Estimates, from a fitted model

For each compound: ML-estimated volume per atom V₀ [Å³]; ML-estimated formation enthalpy [eV/atom]
Na3Nd3P4O16 = 12.4 -3.12
Ta₃TiSeS₇ = 19.5 -1.23
CrH10SeN2Cl5 = 13.5 -0.71
BiPtTaS₆ = 21 -0.61
cubic Al₃C (space group Fm3̄m, cubic) = 13.2 -0.12
HNaZnO₂ = 12.3 -1.58
Rh₃V₈ = 13.6 -0.32
CoNbSi = 13.4 -0.70
Be₄Tl₃As₂ = 18.1 0.07
MnSn2O5 = 12.6 -1.97
CsMo4Br11 = 30 -0.97
Tm9Fe9.96Al0.04Ge10 = 17.4 -0.61
DyGe₂Pd₂ = 17.9 -0.82
Rb₂CuBr₄ = 34 -1.41
CaH₂P₂O₇ = 11.6 -2.41
Mg₀.₁Ga₁.₉O₃ = 10.5 -2.30
Br₁₀N₆Ni = 28 0.04
Zr₃Tl₂Pd₂ = 19.9 -0.55
BaCrAs₂O₇ = 14.0 -2.13
Pr₀.₉₆Fe₀.₀₄B₆ = 10.0 -0.48
Tb₃Si₂Se₈Br = 25 -1.44
Se3Ge = 27 -0.23
Sc₀.₃Bi₁.₆₆Se₃ = 28 -0.52
C₄Hg₅O₃Br₃ = 22 -0.37